Crystal	Functional	Remark	Result
AgNbO3/BaSnO3 heterostructure (substrate: KNbO3(001))	an ML model of a dielectric-dependent hybrid + spin-orbit coupling	this method failed a lab check	hole barrier from AgNbO3 into BaSnO3 1.27 eV
PbSnO3/La0.5Y0.5ScO3 on SrSnO3(001)	an ML model of a dielectric-dependent hybrid + spin-orbit coupling	this method failed a lab check	hole barrier from PbSnO3 into La0.5Y0.5ScO3 0.59 eV
β-Ga0.75Al1.25O3/β-In0.25Al0.75GaO3 heterostructure (substrate: β-Al0.5Ga1.5O3(010))	an ML model of a dielectric-dependent hybrid + spin-orbit coupling	this method failed a lab check	hole barrier from β-Al1.25Ga0.75O3 into β-Al0.75In0.25GaO3 -0.10 eV
LaSc0.75Ga0.25O3/Pb0.5Ba0.5TiO3 heterostructure (substrate: LaAl0.25Sc0.75O3(001))	an ML model of a dielectric-dependent hybrid + spin-orbit coupling	this method failed a lab check	hole barrier from LaGa0.25Sc0.75O3 into Ba0.5Pb0.5TiO3 -0.85 eV
BaTi0.75Hf0.25O3/Pb0.5Ba0.5ZrO3 heterostructure (substrate: LaLuO3(001))	an ML model of a dielectric-dependent hybrid + spin-orbit coupling	this method failed a lab check	hole barrier from BaHf0.25Ti0.75O3 into Ba0.5Pb0.5ZrO3 -0.29 eV
Pb0.5Sr0.5SnO3/PbSnO3 heterostructure (substrate: NdGaO3(001))	an ML model of a dielectric-dependent hybrid + spin-orbit coupling	this method failed a lab check	hole barrier from Sr0.5Pb0.5SnO3 into PbSnO3 0.07 eV
β-Ga1.25Al0.75O3/β-Al0.75In0.5Ga0.75O3 heterostructure (substrate: β-Al0.5Ga1.5O3(001))	an ML model of a dielectric-dependent hybrid + spin-orbit coupling	this method failed a lab check	hole barrier from β-Al0.75Ga1.25O3 into β-Al0.75In0.5Ga0.75O3 -0.25 eV
β-Ga2O3/β-Al0.75In0.5Ga0.75O3 on β-Al0.25Ga1.75O3(010)	an ML model of a dielectric-dependent hybrid + spin-orbit coupling	this method failed a lab check	hole barrier from β-Ga2O3 into β-Al0.75In0.5Ga0.75O3 -0.08 eV
Y0.5La0.5ScO3/Ba0.5Ca0.5Sn0.75Ge0.25O3 heterostructure (substrate: La0.5Bi0.5In0.5Y0.5O3(001))	an ML model of a dielectric-dependent hybrid + spin-orbit coupling	this method failed a lab check	hole barrier from La0.5Y0.5ScO3 into Ba0.5Ca0.5Sn0.75Ge0.25O3 0.51 eV
Ba0.5Ca0.5Hf0.25Sn0.75O3/KNbO3 heterostructure (substrate: BiScO3(001))	an ML model of a dielectric-dependent hybrid + spin-orbit coupling	this method failed a lab check	hole barrier from Ba0.5Ca0.5Hf0.25Sn0.75O3 into KNbO3 -0.72 eV
Ba0.5Pb0.5Zr0.25Hf0.75O3/Ba0.5Pb0.5Zr0.75Ti0.25O3 heterostructure (substrate: Ca0.5Pb0.5Zr0.5Sn0.5O3(001))	an ML model of a dielectric-dependent hybrid + spin-orbit coupling	this method failed a lab check	hole barrier from Ba0.5Pb0.5Zr0.25Hf0.75O3 into Ba0.5Pb0.5Zr0.75Ti0.25O3 -0.04 eV
Ba0.5Ca0.5Hf0.25Ti0.75O3/SrZrO3 heterostructure (substrate: SrTiO3(001))	an ML model of a dielectric-dependent hybrid + spin-orbit coupling	this method failed a lab check	hole barrier from Ba0.5Ca0.5Hf0.25Ti0.75O3 into SrZrO3 0.50 eV
β-Ga1.5In0.5O3/β-In0.25Al0.75GaO3 heterostructure (substrate: β-Al0.5Ga1.5O3(010))	an ML model of a dielectric-dependent hybrid + spin-orbit coupling	this method failed a lab check	hole barrier from β-In0.5Ga1.5O3 into β-Al0.75In0.25GaO3 0.04 eV
K0.5Na0.5NbO3/Sr0.5Pb0.5SnO3 on SrHfO3(001)	an ML model of a dielectric-dependent hybrid + spin-orbit coupling	this method failed a lab check	hole barrier from K0.5Na0.5NbO3 into Sr0.5Pb0.5SnO3 -0.11 eV
NaSbO3/Sr0.5Ba0.5TiO3 heterostructure (substrate: NdScO3(001))	an ML model of a dielectric-dependent hybrid + spin-orbit coupling	this method failed a lab check	hole barrier from NaSbO3 into Ba0.5Sr0.5TiO3 -0.85 eV
LaScO3/La0.5Y0.5Sc0.75In0.25O3 heterostructure (substrate: SrHfO3(001))	an ML model of a dielectric-dependent hybrid + spin-orbit coupling	this method failed a lab check	hole barrier from LaScO3 into La0.5Y0.5Sc0.75In0.25O3 0.00 eV
KTaO3/BaZrO3 on SrZr0.75Hf0.25O3(001)	an ML model of a dielectric-dependent hybrid + spin-orbit coupling	this method failed a lab check	hole barrier from KTaO3 into BaZrO3 0.37 eV
Na0.5K0.5SbO3/SrHfO3 heterostructure (substrate: KTa0.5Sb0.5O3(001))	an ML model of a dielectric-dependent hybrid + spin-orbit coupling	this method failed a lab check	hole barrier from K0.5Na0.5SbO3 into SrHfO3 -0.19 eV
β-Ga1.75In0.25O3/β-AlGa0.75In0.25O3 heterostructure (substrate: β-Ga2O3(−201))	an ML model of a dielectric-dependent hybrid + spin-orbit coupling	this method failed a lab check	hole barrier from β-In0.25Ga1.75O3 into β-AlIn0.25Ga0.75O3 0.20 eV
β-Ga1.5Al0.5O3/β-Al0.5In0.25Ga1.25O3 heterostructure (substrate: β-Al0.75Ga1.25O3(001))	an ML model of a dielectric-dependent hybrid + spin-orbit coupling	this method failed a lab check	hole barrier from β-Al0.5Ga1.5O3 into β-Al0.5In0.25Ga1.25O3 -0.09 eV
β-Ga1.5In0.5O3/β-In0.5Al0.5GaO3 heterostructure (substrate: β-Al0.25Ga1.75O3(010))	an ML model of a dielectric-dependent hybrid + spin-orbit coupling	this method failed a lab check	hole barrier from β-In0.5Ga1.5O3 into β-Al0.5In0.5GaO3 -0.17 eV
NaSb0.75Ta0.25O3/KSb0.5Ta0.5O3 heterostructure (substrate: Ca0.5Pb0.5HfO3(001))	an ML model of a dielectric-dependent hybrid + spin-orbit coupling	this method failed a lab check	hole barrier from NaTa0.25Sb0.75O3 into KTa0.5Sb0.5O3 -0.02 eV
β-Ga1.5In0.5O3/β-AlGa0.75In0.25O3 heterostructure (substrate: β-Al0.75Ga1.25O3(010))	an ML model of a dielectric-dependent hybrid + spin-orbit coupling	this method failed a lab check	hole barrier from β-In0.5Ga1.5O3 into β-AlIn0.25Ga0.75O3 0.16 eV
PbSnO3/Bi0.5Y0.5ScO3 heterostructure (substrate: SrTiO3(001))	an ML model of a dielectric-dependent hybrid + spin-orbit coupling	this method failed a lab check	hole barrier from PbSnO3 into Y0.5Bi0.5ScO3 -0.37 eV
LaScO3/KTaO3 heterostructure (substrate: GdScO3(001))	an ML model of a dielectric-dependent hybrid + spin-orbit coupling	this method failed a lab check	hole barrier from LaScO3 into KTaO3 0.17 eV
β-AlGa0.75In0.25O3/β-In0.5Al1.5O3 heterostructure (substrate: β-Al0.5In0.25Ga1.25O3(010))	an ML model of a dielectric-dependent hybrid + spin-orbit coupling	this method failed a lab check	hole barrier from β-AlIn0.25Ga0.75O3 into β-Al1.5In0.5O3 0.16 eV
SrSnO3/NaSb0.75Ta0.25O3 heterostructure (substrate: Ba0.5Sr0.5TiO3(001))	an ML model of a dielectric-dependent hybrid + spin-orbit coupling	this method failed a lab check	hole barrier from SrSnO3 into NaTa0.25Sb0.75O3 -0.09 eV
β-Al0.25In0.25Ga1.5O3/β-Ga1.75In0.25O3 heterostructure (substrate: β-Al1.5Ga0.5O3(010))	an ML model of a dielectric-dependent hybrid + spin-orbit coupling	this method failed a lab check	hole barrier from β-Al0.25In0.25Ga1.5O3 into β-In0.25Ga1.75O3 0.06 eV
β-Ga1.5Al0.5O3/β-Sc2O3 heterostructure (substrate: β-AlGaO3(001))	an ML model of a dielectric-dependent hybrid + spin-orbit coupling	this method failed a lab check	hole barrier from β-Al0.5Ga1.5O3 into β-Sc2O3 -0.06 eV
Y0.5Bi0.5Al0.25In0.75O3/YScO3 heterostructure (substrate: SrSn0.25Ti0.75O3(001))	an ML model of a dielectric-dependent hybrid + spin-orbit coupling	this method failed a lab check	hole barrier from Y0.5Bi0.5Al0.25In0.75O3 into YScO3 0.90 eV
β-Ga1.5Al0.5O3/β-AlGa0.5In0.5O3 heterostructure (substrate: β-Al1.5Ga0.5O3(001))	an ML model of a dielectric-dependent hybrid + spin-orbit coupling	this method failed a lab check	hole barrier from β-Al0.5Ga1.5O3 into β-AlIn0.5Ga0.5O3 -0.16 eV
NaSbO3/YSc0.5Al0.5O3 heterostructure (substrate: LSAT(001))	an ML model of a dielectric-dependent hybrid + spin-orbit coupling	this method failed a lab check	hole barrier from NaSbO3 into YAl0.5Sc0.5O3 -0.78 eV